# Predictions of a model fitted to DFT for real and hypothetical materials (not calculations)

Compound & Space group & Method & Result \\
\hline
B$_2$O$_3$NH$_3$ & No. 146 & ML-DFT-r2SCAN & ε$_{elec}$ from r2SCAN 2.55 \\
ZnSi$_3$O$_3$F$_6$ & No. 5 & ML-DFT-r2SCAN & ε$_{elec}$ from r2SCAN 2.15 \\
MnNaK$_2$O$_4$ & No. 70 & ML-DFT-HSE06 & optical dielectric constant 2.77 \\
YSr$_4$CsAs$_4$ & No. 2 & ML-DFT-r2SCAN & ε$_{elec}$ from r2SCAN 6.19 \\